Wherever a method is named below, the value is a machine-learned estimate of what it would give, not a calculation or measurement. Some random noise has been added.

Q: What is the ML-estimated HSE06 binding energy (positive if they attract) (between neutral defects) for a vacancy of Si next to Sc on Si's site in 4H-SiC (P63mc)? A: 2.5 eV.
ML-estimated HSE06 | the vacancy-dopant cluster SbBe3V in silicon | overall cluster binding energy (all species neutral, positive when more stable than the fully separated parts) | 6.5 eV
[ML-estimated r²SCAN] The bulk-to-interface transfer energy (dopant energy at the best interface site minus that in the semiconductor) for one Zn atom in an interstitial position at the interface between IrO2 and Si(110) (remark: an idealized interface) is -1.65 eV.
The binding energy (positive if they attract) (between neutral defects) for the complex formed by a substitutional Cl impurity at the O site and a substitutional Mg impurity at the Sr site (Cl(O)–Mg(Sr)) in tetragonal TiSrO3 (I4/mcm, tetragonal), according to ML-estimated HSE06, is 1.5 eV.
For reference, the ML-estimated r²SCAN+rVV10 relaxed separation work (lower of the values for leaving the impurity on the film or on the substrate) for Al(001) in contact with MgO(001) across an interface containing 11.4 O atoms per square nanometre (remark: this method failed a lab check: a work of adhesion's change between two substrates) is 0.88 J m-2.
Using ML-estimated r²SCAN, we find that the segregation energy (final minus initial energy as the dopant leaves the semiconductor interior for the best interface site) for the Au interstitial at the interface that Ge(100) forms with Nb (remark: an idealized interface) is -2.73 eV.
For a system consisting of the Sb-C pair (Sb_F–C_F) in calcium fluoride (Fm-3m, cubic), the ML-estimated HSE06 E_b for neutral defects (> 0 is attractive) is 3.7 eV.
